Estimates from a network trained on simulations for materials that may not exist (not first-principles results).

Q: What does ML-r²SCAN+rVV10 with HSE06 band edges give for tetragonal SrGa<sub>4</sub>(101) deposited on tetragonal CuAlS<sub>2</sub>(101) (remark: this method failed a lab check)?
A: The electron injection barrier is 1.50 eV.

Q: What does ML-r²SCAN give for a neutral Bi vacancy (V<sub>Bi</sub>) in Ba<sub>4</sub>Bi<sub>2</sub>SbRuS<sub>6</sub>O<sub>6</sub> (space group P2<sub>1</sub>/c) (Bi-rich)?
A: The formation energy is 2.86 eV.

Q: What does ML-r²SCAN+rVV10 give for ordered Cd<sub>0.75</sub>Hg<sub>0.25</sub>Se(110) surface (space group P-43m) (from the bulk band edges)?
A: The ionization potential (IP) is 5.89 eV.

Q: What does ML-r²SCAN+U give for RbSn<sub>2</sub>VF<sub>8</sub> (space group P-1)?
A: The predicted energy gap is 1.86 eV.

Task: estimate the ML-r²SCAN result for amorphous As43Al34Ti23 oxynitride with 5% N (remark: a learned potential made the glass).
Answer: E<sub>form</sub> -2.52 eV atom⁻¹

Task: estimate the ML-r²SCAN+rVV10 result for non-crystalline Ti<sub>94</sub>Si<sub>6</sub> (density 3.102 g/cm³) (remark: a learned potential made the glass).
Answer: E 167 GPa

Task: estimate the ML-r²SCAN result for sodium hexafluorotantalate(111) surface (space group Fm-3m).
Answer: ionization potential (IP) 10.11 eV

Task: estimate the ML-r²SCAN+rVV10 result for Hf<sub>0.53</sub>Y<sub>0.23</sub>La<sub>0.13</sub>Al<sub>0.11</sub>O<sub>0.71</sub>N<sub>0.71</sub> glass (remark: a learned potential made the glass).
Answer: mass per unit volume 7.65 g/cm3

Task: estimate the ML-HSE06 result for CsCa(CO3)F (space group P-62m).
Answer: predicted energy gap 6.42 eV

Task: estimate the ML-r²SCAN+rVV10 result for Rb<sub>2</sub>Y<sub>2</sub>HfSn<sub>2</sub>S<sub>9</sub> (space group Cmc2<sub>1</sub>).
Answer: predicted energy gap 0.99 eV

Task: estimate the ML-r²SCAN, averaged at 300 K, over all directions result for CsTlGeOSe<sub>2</sub> (space group C2/m).
Answer: direction-averaged hole mass 1.29 m0

Task: estimate the ML-r²SCAN+rVV10 result for bilayer TiTeS (remark: this method failed a lab check).
Answer: interfacial work of separation 0.319 J m-2

Task: estimate the ML-r²SCAN+rVV10 with HSE06 band edges result for the fluorite ThO<sub>2</sub>(111)/orthorhombic GeF<sub>2</sub>(011) heterointerface, coincidence cell 2.
Answer: VBO (ThO<sub>2</sub> relative to GeF<sub>2</sub>) -0.58 eV

Task: estimate the ML-HSE06 result for MgIn16Bi2P (space group P4/nmm).
Answer: predicted energy gap 0.00 eV

Task: estimate the ML-r²SCAN+rVV10 with HSE06 band edges result for the perovskite SrBiO<sub>3</sub>(011)/tetragonal SnF<sub>4</sub>(001) heterointerface.
Answer: VBO (SrBiO<sub>3</sub> relative to SnF<sub>4</sub>) 5.02 eV

Q: What does ML-r²SCAN+rVV10 give for Bi<sub>2</sub>O<sub>3</sub>-PbO-TiO<sub>2</sub> glass (molar ratio 31.6:57.9:10.5) (remark: a learned potential made the glass)?
A: The mass per unit volume is 8.01 g/cm3.

Task: estimate the ML-r²SCAN result for Al<sub>6</sub>NiAs(201) surface (space group Pm-3).
Answer: electron work function 4.25 eV

Task: estimate the ML-HSE06 result for TlBaAsS<sub>4</sub> (space group P2<sub>1</sub>/m).
Answer: predicted energy gap 2.54 eV

Q: What does ML-r²SCAN+rVV10 with HSE06 band edges give for the orthorhombic YAlO<sub>3</sub>(001)/tetragonal Tb<sub>2</sub>O<sub>2</sub>Te(101) heterointerface (remark: 4f levels left out)?
A: The VBO (YAlO<sub>3</sub> relative to Tb<sub>2</sub>O<sub>2</sub>Te) is -3.21 eV.

Task: estimate the ML-r²SCAN result for Cu<sub>4</sub>Si<sub>4</sub>Te<sub>7</sub> (space group I4/mmm).
Answer: predicted energy gap 0.00 eV

Task: estimate the ML-r²SCAN+rVV10 result for MgB<sub>2</sub>S<sub>4</sub> (space group R-3).
Answer: K<sub>0</sub> 43.7 GPa

Task: estimate the ML-r²SCAN result for PbTi3O7 (space group R-3).
Answer: electronic dielectric constant 6.14

Task: estimate the ML-r²SCAN+rVV10 result for amorphous Zn63Ga22W15 oxide (remark: a learned potential made the glass).
Answer: E 78 GPa

Q: What does an ML model of a dielectric-dependent hybrid + spin-orbit coupling give for La0.5Bi0.5ScO3/CaHf0.25Sn0.75O3 on PbTiO3(001) (remark: this method failed a lab check)?
A: The CBO (CaHf<sub>0.25</sub>Sn<sub>0.75</sub>O<sub>3</sub> relative to La<sub>0.5</sub>Bi<sub>0.5</sub>ScO<sub>3</sub>) is 0.35 eV.